# Surrogate-model predictions for real and hypothetical materials (not first-principles results)

crystal & method & rigid work of separation [J/m²] \\
\hline
monolayer WSSe (S side down) on Tl(0001) & ML-r2SCAN+rVV10 & 0.5 \\
ZrN(100)–TiS$_{3}$ monolayer interface & ML-r2SCAN+rVV10 & 2.8 \\
Cu(110)–SnSe$_{2}$ monolayer interface & ML-r2SCAN+rVV10 & 3.7 \\
Ru(10$\bar{1}$1)–SnS monolayer interface & ML-r2SCAN+rVV10 & 3.2 \\
Hf(0001)–PtSe$_{2}$ monolayer interface & ML-r2SCAN+rVV10 & 3.0 \\
HfSiS–ZrNCl monolayer interface & ML-r2SCAN+rVV10 & 0.2 \\
monolayer SnSe2 on Al(100) & ML-r2SCAN+rVV10 & 5.9 \\
monolayer GeSe on Zr(0001) & ML-r2SCAN+rVV10 & 4.7 \\
NbC(100)–WSi$_{2}$N$_{4}$ monolayer interface & ML-r2SCAN+rVV10 & 0.4 \\
monolayer BiOI on PdBi2 & ML-r2SCAN+rVV10 & 0.3 \\
monolayer α-In2Se3 (octahedral In down) on NiTe2 & ML-r2SCAN+rVV10 & 0.3 \\
Au(100)–ZrS$_{3}$ monolayer interface & ML-r2SCAN+rVV10 & 0.6 \\